| Formula | Space group | Functional | Poisson ratio |
|---|---|---|---|
| V10Au6C | P-31m | ML-DFT (r2SCAN) | 0.306 |
| V12As7 | P-6 | ML-DFT (r2SCAN) | 0.259 |
| Rh5Ag4In | Cmmm | ML-DFT (r2SCAN) | 0.353 |
| Ba3MgTl | Cmcm | ML-DFT (r2SCAN) | 0.231 |